1. Sr8CaSn8RhF54 (space group Fm-3m, No. 225): ML-r2SCAN average electron effective mass 12.9 m_e
2. Li2TcF6 (space group P-31m, No. 162): ML-r2SCAN average electron effective mass 24.5 m_e
3. N10H16B2Cl6As2 (space group Cmc21, No. 36): ML-r²SCAN+rVV10 average electron effective mass 1.90 m_e
4. K8Al2O7 (space group P21/c, No. 14): ML-r²SCAN+U average electron effective mass 0.47 m_e
5. Ho3O3(AsO4) (space group Pc, No. 7): ML-r2SCAN average electron effective mass 0.57 m_e
6. NaPbBr2Cl (space group Cmcm, No. 63): ML-r²SCAN+rVV10 average electron effective mass 0.66 m_e
7. Li3V5O8 (space group C2/m, No. 12): ML-r²SCAN+U average electron effective mass 3.6 m_e
8. Rb2Ga7Te8S2 (space group Cc): ML-r²SCAN+rVV10 average electron effective mass 0.79 m_e
9. CsPbCuS2 (space group P2/c, No. 13): ML-r²SCAN+rVV10 average electron effective mass 0.45 m_e
10. Cs6SrPu3O14 (space group C2, No. 5): ML-r2SCAN average electron effective mass 21.0 m_e
11. Cu3Ge2Ta2O12 (space group Pn-3, No. 201): ML-r²SCAN+U average electron effective mass 9.6 m_e
12. Cu2SiO4 (space group P31m, No. 157): ML-r²SCAN+U average electron effective mass 8.7 m_e
13. Tl5S2Br (space group I4/mcm): ML-r²SCAN+rVV10 average electron effective mass 0.29 m_e
14. Na4AlBr5 (space group P3m1, No. 156): ML-r²SCAN+rVV10 average electron effective mass 0.76 m_e
15. CaMg2MoO6 (space group Cm, No. 8): ML-r2SCAN average electron effective mass 4.2 m_e
16. Ca2Cd2As2PH3 (space group P2, No. 3): ML-r2SCAN average electron effective mass 0.32 m_e
17. KLaBiSb3O11 (space group P23, No. 195): ML-r²SCAN+U average electron effective mass 0.43 m_e
18. MgZnSeS (space group R3m, No. 160): ML-r2SCAN average electron effective mass 0.198 m_e
19. HfZrNi2Sb2 (space group Pm, No. 6): ML-r2SCAN average electron effective mass 0.71 m_e
20. RbGe3NbO9 (space group P-6c2, No. 188): ML-r2SCAN average electron effective mass 1.62 m_e
21. RbNaLi2Cl4 (space group I222, No. 23): ML-r²SCAN+rVV10 average electron effective mass 0.47 m_e
22. KLa2CuSe4 (space group Cmcm, No. 63): ML-r²SCAN+rVV10 average electron effective mass 0.73 m_e
23. RbCrTe2 (space group R3m, No. 160): ML-r2SCAN average electron effective mass 0.60 m_e
24. AgB3As2Te2 (space group P-4m2, No. 115): ML-r²SCAN+rVV10 average electron effective mass 0.36 m_e
25. CsAgCrO4 (space group P31c, No. 159): ML-r2SCAN average electron effective mass 10.5 m_e
26. KOPbN (space group P-1): ML-r2SCAN average electron effective mass 0.42 m_e
27. SrGeSe2 (space group Pmc21, No. 26): ML-r²SCAN+rVV10 average electron effective mass 0.32 m_e
28. K2RbTeF6 (space group P-421m, No. 113): ML-r²SCAN+U average electron effective mass 8.1 m_e
29. Fr3PbHg2F9 (space group P-3m1, No. 164): ML-r2SCAN average electron effective mass 0.50 m_e
30. K3BSe3O12 (space group P21/c, No. 14): ML-r2SCAN average electron effective mass 0.80 m_e
31. Sr3Al2Tl2Si2O11 (space group P-3m1, No. 164): ML-r2SCAN average electron effective mass 0.72 m_e
32. Sr22H28Ag2N4O10Se2 (space group P-1): ML-r²SCAN+rVV10 average electron effective mass 2.62 m_e